Machine-learning estimates, not calculations

Formula & Functional & Remark & W$_{sep}$ [J/m^2] \\
\hline
P63mc CdSe(0001)A on R-3 MnTiO3(0001) & ML-estimated r²SCAN+rVV10 & - & 0.76 \\
I4/mcm Ta2Ni(211) on P4/mbm V3B2(110) & ML-estimated r²SCAN+rVV10 & - & 6.24 \\
P-3m1 Ag2F(01-11) on I4/mmm PbF4(001) & ML-estimated r²SCAN+rVV10 & this method failed a lab check: work of separation & 1.1 \\
CuS$_2$ (100) [Pa-3]/YZn (100) [Pm-3m] & ML-estimated r²SCAN+rVV10 & - & 4.99 \\
V$_6$Si$_5$ (010) [Ibam]/K (100) [Im-3m] & ML-estimated r²SCAN+rVV10 & - & 1.06 \\
P63/mmc V2GaC(0001) on I4/mcm Ta2Si(112) & ML-estimated r²SCAN+rVV10 & - & 5 \\
Ti(0001) on NaF(001) (rock salt structure) & ML-estimated r²SCAN+rVV10 & this method failed a lab check: a work of adhesion's change between two substrates & 0.62 \\
CdS (100) [F-43m]/CdSe (100) [F-43m] & ML-estimated r²SCAN+rVV10 & - & 0.93 \\
CrB (010) [Cmcm]/Gd$_2$BiO$_2$ (001) [I4/mmm] & ML-estimated r²SCAN+rVV10 & - & 2.82 \\
SrSe (100) [Fm-3m]/SnSe (010) [Cmcm] & ML-estimated r²SCAN+rVV10 & - & 0.55 \\
ErMg (110) [Pm-3m]/Pt (110) [Fm-3m] & ML-estimated r²SCAN+rVV10 & - & 5.1 \\
P4mm BaTiO3(100) on P-43m Cu3NbS4(100) & ML-estimated r²SCAN+rVV10 & - & 1.03 \\
MoO$_2$ (10-1) [P2$_1$/c]/Cr$_2$O$_3$ (0001) [R-3c] & ML-estimated r²SCAN+rVV10 & this method failed a lab check: work of separation & 1.03 \\
Pm-3n Mo3Si(100) on Pnma Ni2Si(001) & ML-estimated r²SCAN+rVV10 & - & 4.68 \\
TiB$_2$ (10-11) [P6/mmm]/BN (0001) [P6$_3$/mmc] & ML-estimated r²SCAN+rVV10 & this method failed a lab check: work of separation & 0.38 \\
AlSb (110) [F-43m]/ZrO$_2$ (110) [Fm-3m] & ML-estimated r²SCAN+rVV10 & - & 1.29 \\